Machine-learning estimates, not calculations

According to estimated HSE06, the N–W complex (N$_{Ga}$–W$_{Ga}$) in wurtzite gallium nitride has a pairing energy (N$_{Ga}^{0}$ + W$_{Ga}^{+}$ ⇌ (N$_{Ga}$–W$_{Ga}$)$^{+}$, isolated defects minus complex) of 1.53 eV.